Surrogate-model predictions

| Formula | Method | Remark | Work of separation [J/m²] |
|---|---|---|---|
| Pm-3m LaMg(110) on Pm-3m ScAl3(100) | ML-estimated r²SCAN+rVV10 | - | 2.28 |
| I-42d AgInSe2(110) on R-3 Ba2BiSbO6(11-20) | ML-estimated r²SCAN+rVV10 | - | 0.63 |
| P4/mmm TaRu(101) on P21/m ZrS3(001) | ML-estimated r²SCAN+rVV10 | this method failed a lab check: work of separation | 2.34 |
| P-43m Cu3TaSe4(100) on I-4 Cu2ZnSnS4(001) | ML-estimated r²SCAN+rVV10 | - | 1.22 |
| Pnnm CuSe2(001) on R-3m NaHoS2(10-14) | ML-estimated r²SCAN+rVV10 | this method failed a lab check: work of separation | 0.54 |
| I4/mcm Co2B(101) on P63/mmc MnSb(10-10) | ML-estimated r²SCAN+rVV10 | - | 2.75 |
| Im-3m Li(110) on Fm-3m LiCl(100) | ML-estimated r²SCAN+rVV10 | this method failed a lab check: work of separation | 0.29 |
| Pbcn V2C(010) on C2/c SrSiO3(11-1) | ML-estimated r²SCAN+rVV10 | this method failed a lab check: work of separation | 1.16 |
| Fm-3m Ir(111) on Pbcn AlTaO4(010) | ML-estimated r²SCAN+rVV10 | this method failed a lab check: work of separation | 1.42 |
| F-43m GaAs(100) on R-3m NaInSe2(10-14) | ML-estimated r²SCAN+rVV10 | - | 0.72 |
| C2/m Pt3Si(11-1) on P-3m1 SrMg2Sb2(0001) | ML-estimated r²SCAN+rVV10 | this method failed a lab check: work of separation | 1.86 |
| Pm-3m Sr3SnO(100) on Fm-3m CdF2(110) | ML-estimated r²SCAN+rVV10 | this method failed a lab check: work of separation | 2.23 |
| C2/m Ni3Sn4(001) on P63/mmc Ru(10-11) | ML-estimated r²SCAN+rVV10 | - | 3.51 |
| Fm-3m NbC(100) on I41md NbP(001) | ML-estimated r²SCAN+rVV10 | - | 3.16 |
| I41/amd HfSiO4(110) on Fm-3m CrN(100) | ML-estimated r²SCAN+rVV10 | - | 1.32 |
| Li(110) on MgTiO3(0001) (ilmenite structure) | ML-estimated r²SCAN+rVV10 | this method failed a lab check: a work of adhesion's change between two substrates | 1.94 |
| Cmc21 Al4CO4(010) on I4/mmm Ca4P2O(001) | ML-estimated r²SCAN+rVV10 | - | 0.69 |
| Fm-3m Pd(110) on Fm-3m NaBr(100) | ML-estimated r²SCAN+rVV10 | this method failed a lab check: work of separation | 0.72 |
| P4/mmm FePd(101) on P6/mmm YSi2(11-20) | ML-estimated r²SCAN+rVV10 | - | 2.7 |
| Fm-3m ThSe(100) on Fm-3m Co2FeAl(110) | ML-estimated r²SCAN+rVV10 | - | 2.59 |
| La(001) on W2B(101) (CuAl2 structure) | ML-estimated r²SCAN+rVV10 | this method has passed no lab check, and failed one on pairs that react | 3.4 |
| Fm-3m HfB12(100) on F-43m ZnS(100) | ML-estimated r²SCAN+rVV10 | this method failed a lab check: work of separation | 1.57 |
| P6/mmm ThNi2(0001) on Fm-3m Pt(111) | ML-estimated r²SCAN+rVV10 | - | 4.68 |
| P41212 Ti5Si4(001) on P-3m1 BaMg2Bi2(10-11) | ML-estimated r²SCAN+rVV10 | this method failed a lab check: work of separation | 1.32 |
| P63/mmc LaSeF(0001) on P-3m1 CaMg2Sb2(10-11) | ML-estimated r²SCAN+rVV10 | - | 0.86 |
| C2/m Pt3Si(11-1) on P63/mmc Cr2AlC(0001) | ML-estimated r²SCAN+rVV10 | - | 4.97 |
| P-6m2 NbN(10-10) on P42/mnm MnO2(100) | ML-estimated r²SCAN+rVV10 | this method failed a lab check: work of separation | 1.61 |
| Pm-3m HoRh(110) on P63mc CdSe(11-20) | ML-estimated r²SCAN+rVV10 | this method failed a lab check: work of separation | 1.66 |
| Cmcm YGe3(010) on Cmcm Pd3Te2(010) | ML-estimated r²SCAN+rVV10 | - | 3.04 |
| In(101) on PbO(001) (litharge structure) | ML-estimated r²SCAN+rVV10 | this method failed a lab check: a work of adhesion's change between two substrates | 0.39 |
| Pnma SrNbO3(010) on P4/mmm FePd(001) | ML-estimated r²SCAN+rVV10 | - | 3.33 |
| I-4 Ni3P(100) on Fd-3m ZnRh2O4(100) | ML-estimated r²SCAN+rVV10 | this method failed a lab check: work of separation | 2.73 |